At the ML-r2SCAN+rVV10 level, BaCaCl₄F₁₆ (R3m) shows a m_e* of 3.9 m_e.

At the ML-HSE level, MgV₄O₁₀ (Cm) shows a high-frequency dielectric constant of 4.78.

At the ML-r²SCAN level, the Si(111)/Hf₅Si₃ interface, with segregated P shows an areal energy density of the interface of 0.65 J m⁻².

According to an ML model of a dielectric-dependent hybrid+SOC, the PbSnO₃–PbTiO₃ heterointerface (substrate: Sr₀.₅Pb₀.₅Zr₀.₅Ti₀.₅O₃(001)) (remark: this method failed a lab check) has a CBO (PbTiO₃ − PbSnO₃) of -0.18 eV.

According to ML-r²SCAN, TlFeO₃ (Pnma) has an ε_∞ (r2SCAN) of 7.87.

At the ML-r2SCAN+rVV10 level, amorphous Y60Zn40 oxide (remark: a learned potential made the glass) shows a density of 5.29 g/cm^3.

According to ML-r²SCAN, ScHfGa₂(100) (Amm2) has a work function of 3.25 eV.

According to ML-r2SCAN with HSE06's shift, a-(GeO₂)₀.₅₅₄(Y₂O₃)₀.₂₀₅(TiO₂)₀.₂₄₁ (remark: a learned potential made the glass; this method failed a lab check) has an estimated band gap energy by the Tauc method of 4.57 eV.

At the ML-r2SCAN+rVV10 level, Rb₂CuTaTe₄ (Fddd) shows a B_0 of 17.1 GPa.

According to ML-r²SCAN, the (101) surface of FeNbO4 (I41/a) (from the bulk band edges) has an ionisation energy of 6.87 eV.

At the ML-r²SCAN level, InPd₇Au₄ (P-1) shows a plasma energy ħω_p of 4.69 eV.

According to ML-r2SCAN+rVV10 with HSE06 band edges, the HfO₂(011) (Pbca)/monoclinic Cu₂SiSe₃(010) heterointerface has a VBO (HfO₂ − Cu₂SiSe₃) of -3.68 eV.

At the ML-r2SCAN+rVV10 with HSE06 band edges level, the cubic ZnSe(110)/orthorhombic Mg₂SiO₄(010) heterointerface, coincidence cell 2 shows a VBO (ZnSe − Mg₂SiO₄) of 2.58 eV.

At the ML-r²SCAN level, Y₂CuSb₈ (P4/mmm) shows a shear elastic modulus of 14.6 GPa.

At the ML-r²SCAN level, Si4Co4O (P-3m1) shows an estimated energy band gap of 0.00 eV.

According to ML-r2SCAN+rVV10, bilayer MnSb2S4 (remark: this method failed a lab check) has a work of separation of 0.329 J m⁻².

According to ML-r²SCAN, CuCo₃Te₈ (P2/m) has a shear elastic modulus of 29.0 GPa.

At the ML-r2SCAN+rVV10 level, argentic fluoride (AgF₂) (Cmce) shows a m_e* of 2.26 m_e.

At the ML-r2SCAN with HSE06 band edges level, Ni on Sc's site in Sc2Si2O7 (Fd-3m) (remark: further charges may be stable) shows a (+/0) defect level above the top of the valence band of 0.67 eV.

According to ML-HSE, RbBaSbO₄ (Pna2₁) has a total (electronic + ionic) dielectric constant of 10.8.

At the ML-r²SCAN level, crystalline Ni₃Ti deposited on Al₂O₃ (remark: a learned potential made the glass; this method failed a lab check) shows a WF_eff of 4.25 eV.

At the ML-r2SCAN on a learned potential's paths level, Oᵢ diffusion in Y₂PdO₄ (P-3m1) (ion charge: -2, path: the easiest) shows a diffusion barrier of 1.15 eV.

At the ML-r2SCAN+rVV10 with HSE06 band edges level, cubic PbTe(111) contacted by L21 Co₂FeAl(110), coincidence cell 2 (remark: this method failed a lab check) shows a barrier height Φ_Bn of -0.37 eV.

At the ML-HSE level, BaSrMg2S4 (P-1) shows a high-frequency dielectric constant of 4.24.

At the ML-r²SCAN level, Li₂RuF₆ (P4₂/mnm) shows a shear elastic modulus of 29.9 GPa.

At the ML-r2SCAN with HSE06 band edges level, ErAs on 3C-SiC(001) (remark: this method failed a lab check; 4f levels left out) shows a barrier height Φ_Bn of 0.55 eV.

According to ML-r2SCAN+rVV10, a-(ZnO)₀.₆₃₄(In₂O₃)₀.₂₄₂(WO₃)₀.₁₂₄ (remark: a learned potential made the glass) has a density of 6.47 g/cm^3.

At the ML-r²SCAN level, Nb₂Pt(110) (I4/mmm) shows a work function of 4.33 eV.

At the ML-HSE level, the (010) surface of CdIn4As4Se (Pmn21) (from the bulk band edges) shows an ionisation energy of 5.24 eV.

According to ML-HSE, BaSc₂Si₂O₈(02-21) (P-3) (from the bulk band edges) has an ionisation energy of 8.25 eV.

According to ML-r²SCAN, CuCd₂F₈ (P4₂/mnm) has a plasma energy ħω_p of 1.23 eV.

According to ML-r2SCAN+rVV10, C₄F₄N₄O₈ (P-1) has an E_f of -0.67 eV per atom.